| formula | space group | theory | atomization energy per atom [eV/atom] |
|---|---|---|---|
| V₄AuNi₅ | P4/mmm | ML-r2SCAN meta-GGA | 4.69 |
| Sc₃RbS₅ | P2₁/m | ML-r2SCAN+rVV10 | 5.36 |
| MgSbO2Br | P21/m | ML-r2SCAN+rVV10 | 4.23 |
| Sr₁₄As₆O₂₉ | P1 | ML-r2SCAN+rVV10 | 5.28 |
| AlAuRh₂ | P4/nmm | ML-r2SCAN meta-GGA | 5.02 |
| GaInZn₄ | C2/m | ML-r2SCAN meta-GGA | 1.79 |
| In₂Ti₂O | P3̄m1 | ML-r2SCAN+rVV10 | 4.77 |
| RuSn₂Cu₇Ba₂O₁₃ | P6̄m2 | ML-r2SCAN meta-GGA | 4.57 |
| PdZr₃As₇ | Pnma | ML-r2SCAN meta-GGA | 4.60 |
| Pd₃Sn₃Ag₂Ga₂ | I4/m | ML-r2SCAN meta-GGA | 3.56 |
| ReSr₃N | Cmcm | ML-r2SCAN meta-GGA | 3.90 |
| V₄MnSc | I4/mmm | ML-r2SCAN meta-GGA | 4.35 |
| BaBiSe2F | P4/nmm | ML-r2SCAN+rVV10 | 4.24 |
| PbTa₂HfO₆F₆ | Pnma | ML-r2SCAN+rVV10 | 6.27 |
| Si3Os2WC6 | P-4m2 | ML-r2SCAN meta-GGA | 6.87 |
| Ni3YAs8 | R-3 | ML-r2SCAN meta-GGA | 3.80 |
| CsYBeSe3 | Cmcm | ML-r2SCAN+rVV10 | 4.53 |
| AgAu₂Pt | P4mm | ML-r2SCAN meta-GGA | 3.89 |
| Sr2Y5Mg12Si2Pd3 | R-3m | ML-r2SCAN meta-GGA | 3.14 |
| Ho₄US₁₀ | I4/m | ML-r2SCAN meta-GGA | 5.50 |
| GaY₃N₄ | R3m | ML-r2SCAN meta-GGA | 5.73 |
| SnGa₂AuBa | Imm2 | ML-r2SCAN meta-GGA | 3.47 |
| Gd4BC2Br3 | P21/m | ML-r2SCAN meta-GGA | 5.36 |
| MgGeAsPd₃ | Cm | ML-r2SCAN meta-GGA | 3.89 |